Approximate values: calculated results with some random noise added.

[approximate r2SCAN] The upper-bound migration barrier for 3D percolation for migration of the Ge interstitial in WSe2 (P6_3/mmc, #194, bulk 2H, charge state +2) (remark: r2SCAN's barrier changed by -0.14 eV from the smaller supercell to the larger, so it may not be converged in the cell's size) is about 3.9 eV.
Density functional theory with approximate r2SCAN puts the diffusion barrier in the (1 0 0) plane (upper limit) for P migration by the interstitial mechanism in Al2O3 (C2/m, θ-phase, charge +5) (remark: r2SCAN's barrier changed by +0.41 eV from the smaller supercell to the larger, so it may not be converged in the cell's size; In r2SCAN a form with the displaced host atom further from the guest, or the host further rearranged, lies up to 0.6 eV below the lowest compact form) at 3.5 eV.
For migration of the S interstitial in ordered Hf0.5Zr0.5O2 (Pc, #7, ordered ferroelectric, charge state -2) (remark: In r2SCAN a form with the displaced host atom further from the guest, or the host further rearranged, lies up to 0.2 eV below the lowest compact form), the upper-bound migration barrier for 3D percolation at the approximate r2SCAN level of theory is 2.5 eV.
Question: For migration of the Sb interstitial in SnO (P4/nmm, #129, tetragonal, charge state -1), what is the upper-bound migration barrier for 3D percolation in approximate r2SCAN? Answer: 1.6 eV.
Our approximate r2SCAN estimate of the upper-bound migration barrier for 3D percolation for migration of the F interstitial in ZrO2 (P2_1/c, #14, monoclinic, charge state +1) (remark: The r2SCAN search in 96 sites also met a path whose top is at only about 1.8 eV; The lowest form's or the saddle's largest moves, in the smaller cell and then in HSE06, add up to over 0.8 Å, so HSE06's value is less sure; At the highest saddle the closed shell isn't the lowest electronic state; If the spin changes on the way, to 2 unpaired electrons, the barrier in r2SCAN could be as low as 1.91 eV) is about 3.09 eV.
The approximate r2SCAN result for the upper-bound migration barrier for 3D percolation of migration of the Cl interstitial in AlN (P6_3mc, #186, wurtzite, charge state -1) (remark: r2SCAN's barrier changed by +0.32 eV from the smaller supercell to the larger, so it may not be converged in the cell's size) is about 2.37 eV.
Approximate r2SCAN | H migration by the interstitial mechanism in ZrO2 (P21/c, monoclinic, charge +1) | upper-bound migration barrier for 3D percolation | 1.69 eV
Note on migration of the Ga interstitial in SiO2 (P3_221, #154, α-quartz, charge state +3): upper-bound migration barrier for 3D percolation with approximate r2SCAN is about 1.36 eV.
Our approximate r2SCAN estimate of the diffusion barrier in the (4 0 -1) plane (upper limit) for Cu migration by the interstitial mechanism in Ga2O3 (C2/m, β-phase, charge +2, unpaired electrons: 1) is about 0.73 eV.
At the approximate r2SCAN level, the upper-bound migration barrier for 3D percolation for migration of the Mg interstitial in AlN (P6_3mc, #186, wurtzite, charge state +2) is 1.6 eV.
Next is Ta migration by the interstitial mechanism in InGaAs2 (P-4m2, ordered zinc-blende, charge +2, unpaired electrons: 1) (remark: The search reached its limit of time before it had tried every likely hop, so a lower path is likelier than usual), where approximate r2SCAN puts the upper-bound migration barrier for 3D percolation at 1.4 eV.
The entry for Ti migration by the interstitial mechanism in GaN (P63mc, wurtzite, charge +3, unpaired electrons: 1) records the approximate r2SCAN upper-bound migration barrier for 3D percolation as 2.39 eV.
The approximate r2SCAN result for the upper-bound migration barrier for 3D percolation of Au migration by the interstitial mechanism in BAs (F-43m, zinc-blende, charge -1) is 1.90 eV.
Approximate r2SCAN puts the diffusion barrier in the (0 1 0) plane (upper limit) for migration of the F interstitial in TiSi2 (Fddd, #70, C54) at about 0.11 eV.
Method: approximate r2SCAN; property: upper-bound migration barrier for 3D percolation; structure: migration of the Ni interstitial in La2O3 (P-3m1, #164, hexagonal, charge state +2, unpaired electrons: 2) (remark: The lowest form's or the saddle's largest moves, in the smaller cell and then in HSE06, add up to over 0.8 Å, so HSE06's value is less sure); value: 2.5 eV.
In the approximate r2SCAN description of migration of the Mg_Al–V_Al pair in Al2O3 (C2/m, #12, θ-phase, charge state -4), the upper-bound migration barrier for 3D percolation is 3.43 eV.
